# Predictions of a model fitted to DFT for real and hypothetical materials (not simulated directly)

According to ML-r2SCAN, Ru14AlAs [P4/mmm] has a spin polarization of the current of 2 %. According to ML-r2SCAN+rVV10, AlF6I3 [C2/c, no. 15] has an E_coh per atom of 3.50 eV atom⁻¹. At the ML-r2SCAN level, Ta11Ir4 [P42/mnm] shows an imaginary dielectric function ε2 (interband only) at 1.25 eV of 39.8. At the ML-r2SCAN+rVV10 level, Be4TaW [I4/mmm, no. 139] shows a density of states at the Fermi level of 0.327 per eV per atom.